Predictions of a model fitted to DFT for real and hypothetical materials (not calculations)

With ML-r2SCAN+rVV10 with HSE06 band edges, we obtain for Zn(0001) on La2SiO5(−101) (X1 oxyorthosilicate structure) an electron barrier of 2.67 eV.
With ML-r2SCAN and r2SCAN+rVV10, we obtain for Si2SnS6 (space group C2/m, monoclinic) a static dielectric constant of 9.4.
With ML-DFT-r2SCAN, we obtain for Al6GaBTe6S6 (space group C2) a hole mass of 1.32 m_e.
Calculations on Ni2Cu2Zn3Sn (01-18) (space group R-3m, rhombohedral) with an ML model of the study of adsorption in HSE06 (starting from r2SCAN+rVV10's structures) yield an adsorption energy of S by HSE06 of -1.37 eV.
Calculations on Tl2Rh2SnS6 (11-21) (space group P-31m, trigonal) with ML-DFT-r2SCAN yield a surface energy of 0.44 J/m2.
With ML-DFT-r2SCAN, we obtain for amorphous 44.9La2O3·52.9TeO2·2.2Ta2O5 (remark: a learned potential made the glass) a predicted gap with tail states of 3.09 eV.
With ML-r2SCAN+rVV10, we obtain for Hf-terminated SrHfO3(101) (orthorhombic perovskite structure) with a Cr(110) overlayer (remark: this method failed a lab check) a work of separation of 1.87 J/m².
With ML-DFT-HSE06, we obtain for a missing O atom (v_O) in MgCO3 (space group R-3c, rhombohedral) (remark: further charges may be stable) a transition level above valence band (0/-1) of 6.43 eV.
With ML-r2SCAN+D4, we obtain for Pt3Ag2P (space group Cmcm, orthorhombic) a bulk modulus of 174 GPa.
With ML-DFT-r2SCAN, we obtain for Ca2RhIn3 (0001) (space group P63/mmc, hexagonal) a work function of 2.93 eV.
With ML-r2SCAN+rVV10 with HSE06 band edges, we obtain for a CoGe(110)/ZnGa2O4(100) stack (remark: this method failed a lab check) an electron barrier of 0.84 eV.
Calculations on the (001) surface of Cs2BO2(OH) (space group Pnma) with ML-DFT-r2SCAN yield an ionization energy of 3.63 eV.
With ML-DFT-r2SCAN, we obtain for ZrN/GaP(110) an interface energy of 1.56 J/m².
With ML-DFT-r2SCAN, we obtain for Mg2Rh3Zn (space group Cmmm, orthorhombic) a bulk modulus of 147 GPa.
Calculations on InPtGa (101) (space group Cmcm, orthorhombic) with ML-DFT-r2SCAN yield a surface energy of 0.89 J/m2.
Calculations on Sn2SeS4 (space group C2/m, monoclinic) with ML-r2SCAN+rVV10 yield a mean electron effective mass of 0.32 m_e.